Surrogate-model predictions

| compound | case | method | remark | (2+/+) charge transition level above the VBM [eV] |
|---|---|---|---|---|
| theta-aluminum(III) oxide | substitutional Y on the Al site neighboring Cl at an interstitial site | ML-hybrid DFT (HSE06) | shallow levels aren't counted | 0.25 |